Calculated results with some random noise added

- 4H-SiC (P63mc), S on C's site next to vanadium (V, which isn't a vacancy) on Si's site: approximate HSE binding energy (positive if they attract) (S_C(+1) + vanadium_Si(-1) → S_C–vanadium_Si(0)) 2.45 eV
- silicon, nearest-neighbour pair of Ge on the Si sublattice and a single Fe interstitial: approximate HSE06 complex binding energy with E_F at mid-gap -0.03 eV